Machine-learning estimates for materials that may not exist (not simulated directly)

ML-r2SCAN with HSE06 band edges gives IrSn2 on GaN(000-1) (remark: this method failed a lab check) a Schottky barrier height for electrons of 1.72 eV.
ML-r2SCAN with HSE06 band edges predicts that ReO3 in contact with diamond(111) (remark: this method failed a lab check) has a Schottky barrier height for electrons of 4.01 eV.